Machine-learning estimates, not calculations

ML-estimated r2SCAN+rVV10 predicts that Cr(110) on YTaO4(−111) (M′-fergusonite structure) (remark: this method failed a lab check: a work of adhesion's change between two substrates) has a work of interfacial separation per unit area of 1.69 J m-2.
ML-estimated r2SCAN+rVV10 gives Pm-3m LaPd3(100) on P4/nmm SrHCl(001) (remark: this method failed a lab check: work of separation) an interface separation energy of 0.76 J m-2.
ML-estimated r2SCAN+rVV10 gives R-3m LiCoO2(10-14)/Fd-3m MgAl2O4(110) an interface separation energy of 1.28 J m-2.
ML-estimated r2SCAN+rVV10 predicts that I4_1/amd Sn(110)/R-3m CaGa2As2(10-14) (remark: this method failed a lab check: work of separation) has an interface separation energy of 0.8 J m-2.
ML-estimated r2SCAN+rVV10 gives P6_3/mmc TiSe(10-10)/I-42d CuBSe2(101) (remark: this method failed a lab check: work of separation) an interface separation energy of 0.51 J m-2.
ML-estimated r2SCAN+rVV10 gives R-3m Cs2O(10-14) on Fd-3m ZnAl2O4(100) an interface separation energy of 1.8 J m-2.
ML-estimated r2SCAN+rVV10 predicts that Rh(001) on BN(110) (zinc blende structure) (remark: this method failed its lab check) has a work of interfacial separation per unit area of 2.5 J m-2.
ML-estimated r2SCAN+rVV10 gives Fm-3m SrSe(100)/Fm-3m LiF(100) an interface separation energy of 0.34 J m-2.
ML-estimated r2SCAN+rVV10 predicts that I-42d ZnGeAs2(101)/Pm-3m UO3(110) has an interface separation energy of 0.79 J m-2.
ML-estimated r2SCAN+rVV10 gives Fd-3m Bi2Ru2O7(100)/I4_1md NbP(001) an interface separation energy of 4.01 J m-2.
ML-estimated r2SCAN+rVV10 gives Pm-3m KZnF3(100) on Fm-3m GeTe(110) an interface separation energy of 0.46 J m-2.
ML-estimated r2SCAN+rVV10 gives Fm-3m YPo(100)/Fm-3m Cu(111) an interface separation energy of 1.65 J m-2.
ML-estimated r2SCAN+rVV10 predicts that Fm-3m Co2MnAl(110)/Pm-3m PbTiO3(100) (remark: this method failed a lab check: work of separation) has an interface separation energy of 2.11 J m-2.
ML-estimated r2SCAN+rVV10 gives Fm-3m NdSb(100)/Fm-3m RbBr(100) (remark: this method failed a lab check: work of separation) an interface separation energy of 0.21 J m-2.
ML-estimated r2SCAN+rVV10 predicts that P4/mmm MnPt(001)/P4/nmm BiOBr(001) (remark: this method failed a lab check: work of separation) has an interface separation energy of 0.67 J m-2.
ML-estimated r2SCAN+rVV10 predicts that Im-3m Li(100)/P4/mbm Mo3B2(201) has an interface separation energy of 2.44 J m-2.
ML-estimated r2SCAN+rVV10 gives Immm Ti3B4(001)/Fd-3m LaMg2(100) an interface separation energy of 2.1 J m-2.
ML-estimated r2SCAN+rVV10 predicts that P6/mmm AlB2(10-11)/Cmcm ZrSi2(010) has an interface separation energy of 2.81 J m-2.
ML-estimated r2SCAN+rVV10 predicts that C2/m TaSb2(10-1)/P2_1/m MoTe2(001) has an interface separation energy of 0.34 J m-2.
ML-estimated r2SCAN+rVV10 gives Pm-3m ScF3(110)/P-4m2 Si3Ge(112) [diamond structure (110)] an interface separation energy of 1.27 J m-2.
ML-estimated r2SCAN+rVV10 predicts that Fm-3m Ir(100) on P-31m SrSb2O6(10-12) (remark: this method failed a lab check: work of separation) has an interface separation energy of 1.85 J m-2.
ML-estimated r2SCAN+rVV10 gives Fd-3m HfW2(111)/Fm-3m Ir2P(111) an interface separation energy of 5.11 J m-2.
ML-estimated r2SCAN+rVV10 gives Pm-3m SrMg(110)/Cmcm YGe3(010) an interface separation energy of 2.23 J m-2.
ML-estimated r2SCAN+rVV10 predicts that Fd-3m MgCu2(110)/P-3m1 CaZn2As2(10-11) (remark: this method failed a lab check: work of separation) has an interface separation energy of 1.58 J m-2.
ML-estimated r2SCAN+rVV10 gives P63/mmc Zn(0001) on P-31m BaSb2O6(10-12) (remark: this method failed a lab check: work of separation) an interface separation energy of 1.25 J m-2.
ML-estimated r2SCAN+rVV10 predicts that Cmcm V2B3(111)/P6_3/mmc Ti(10-10) has an interface separation energy of 5.21 J m-2.
ML-estimated r2SCAN+rVV10 gives P6_3/mmc Nb2AlC(10-10)/P6_3/mmc Sm(0001) an interface separation energy of 2.59 J m-2.
ML-estimated r2SCAN+rVV10 predicts that Sc(0001) on an olivine-type BeAl2O4(101) substrate (remark: this method failed a lab check: a work of adhesion's change between two substrates) has a work of interfacial separation per unit area of 2.32 J m-2.
ML-estimated r2SCAN+rVV10 predicts that Pnma NiSi(001)/P6_3/mcm Ta5N6(10-10) has an interface separation energy of 3.29 J m-2.
ML-estimated r2SCAN+rVV10 predicts that P2_1/m V2O5(001)/Fm-3m KBr(110) has an interface separation energy of 0.28 J m-2.
ML-estimated r2SCAN+rVV10 gives Pnma Pt2Ge3(100) on Pm-3m KHgF3(110) (remark: this method failed a lab check: work of separation) an interface separation energy of 2.02 J m-2.
ML-estimated r2SCAN+rVV10 gives Fd-3m HfW2(111)/Pm-3m HoTl(111) an interface separation energy of 3.98 J m-2.